Predictions of a model fitted to DFT for known or invented materials (not first-principles results):

* NbO2 (Pbca, orthorhombic), (010) slab: ML-DFT (r2SCAN) mean tensile surface stress (τ_11 + τ_22)/2 -0.93 N/m
* CuMg2(PO4)2 (P-1, triclinic), (11-1) slab: ML-DFT (r2SCAN) mean tensile surface stress (τ_11 + τ_22)/2 0.56 N/m
* BaLi3B6HO12 (P21/m, monoclinic), (10-2) slab: ML-DFT (r2SCAN) mean tensile surface stress (τ_11 + τ_22)/2 0.21 N/m
* Dy2Mg3Si4 (C2/m), (131) surface: ML-DFT (r2SCAN) mean tensile surface stress (τ_11 + τ_22)/2 1.22 N/m